Output of a DFT surrogate for materials that may not exist

We ran ML-DFT-r2SCAN on rhombohedral Fe3 Ta2 Zr1 (space group R-3m, No. 166) and found that its bulk modulus −V(∂P/∂V) is 177 GPa. When monoclinic K1 Nd2 O6 Ru1 (space group P2_1/c, No. 14) is calculated with ML-DFT-r2SCAN, the bulk modulus −V(∂P/∂V) is 94 GPa. When Ti2PdZn8 (space group C2/m) is calculated with ML-DFT-r2SCAN, the bulk modulus −V(∂P/∂V) is 111 GPa. We ran ML-DFT-r2SCAN on monoclinic Co5 Rh1 (space group C2/m, No. 12) and found that its bulk modulus −V(∂P/∂V) is 212 GPa. When tetragonal Ba3 Ge7 Ni5 Pr2 (space group I4_1md, No. 109) is calculated with ML-DFT-r2SCAN, the bulk modulus −V(∂P/∂V) is 65 GPa. When orthorhombic Ir1 O4 Sn1 (space group Cmmm, No. 65) is calculated with ML-r²SCAN+U, the bulk modulus −V(∂P/∂V) is 232 GPa. When triclinic Fe15 In12 Nd8 O20 (space group P-1, No. 2) is calculated with ML-DFT-r2SCAN, the bulk modulus −V(∂P/∂V) is 92 GPa. When tetragonal Au1 Mg2 Pd1 (space group P4/mmm, No. 123) is calculated with ML-DFT-r2SCAN, the bulk modulus −V(∂P/∂V) is 98 GPa.